# Neural-network predictions for materials that may not exist

ML-DFT (r2SCAN) predicts that Zn7MgO8 [Cm] (temp. 300 K) has a κ_lat without phonon-isotope scattering of 28.7 W/mK.
ML-r2SCAN+rVV10 predicts that C11H14Cl3NO6 [P21] has a m_e* of 10.1 m_0.
ML-hybrid DFT (HSE06) predicts that a (0001)-oriented surface of HfSi2N4 [R-3m] (from the bulk band edges) has an E_vac − E_VBM of 6.71 eV.
ML-r2SCAN+rVV10 gives a TaSi2(10-11) (P6422)/Cu2GeS3(010) (Cc) stack (remark: this method failed a lab check) an ideal work of separation (W_sep) of 1.63 J/m².
ML-DFT (r2SCAN) gives PbSrF6 [Pm] a formation energy of -2.92 eV per atom.
ML-DFT (r2SCAN) gives a (111)-oriented surface of CuAgS [Cmmm] (from the bulk band edges) an E_vac − E_VBM of 5.07 eV.
ML-DFT (r2SCAN) gives V_N^× in Mo2Ti4Zr3C4N3 [Cmcm] (at the N-rich extreme) an energy of formation of 3.01 eV.
ML-r2SCAN+U gives V7AlO16 [C2/c] a formation energy of -2.52 eV per atom.
ML-DFT (r2SCAN) predicts that Co with Zr in solid solution (600 K) has a Gibbs free energy of grain boundary segregation of -0.99 eV.
ML-r2SCAN+rVV10 predicts that MgAl10Si2MoO23 [P-3m1] has a formation energy of -3.12 eV per atom.
ML-DFT (r2SCAN) predicts that V_Sr^× in Al5Rh2Sr [Immm] (at the Sr-rich extreme) has an energy of formation of 3.42 eV.
ML-DFT (r2SCAN) predicts that Cd2Na3BaRb3O6 [P-1] has a m_e* of 0.40 m_0.
ML-r2SCAN+rVV10 with HSE06 band edges gives Fm-3m Ag(100) on P42/nmc Zn3P2(100), fit 2 (remark: this method failed a lab check) an electron injection barrier of 0.89 eV.
ML-DFT (r2SCAN) predicts that Ag4Zr6CaO7 [F-43m] has a bulk modulus of 144 GPa.
ML-DFT (LDA) predicts that Zr2YSrN4 [R-3m] has a rigidity modulus of 140 GPa.
an ML model of the study of adsorption in HSE06 (starting from r2SCAN's structures) predicts that a (10-14)-oriented surface of Ti4ThN6 [R3] has a H adsorption energy (HSE06) of -0.58 eV.